# Neural-network predictions for possibly hypothetical materials

ML-r²SCAN run on RaSn₃Ge₈O₁₂ (space group P1̄) finished: F_vib(50 K) = 53.1 meV atom⁻¹
ML-r²SCAN+rVV10 and r²SCAN run on BaPb₂F₆ (space group P6̄2m) finished: hydrostatic charge coefficient dh (absolute value) = 0.03 pC/N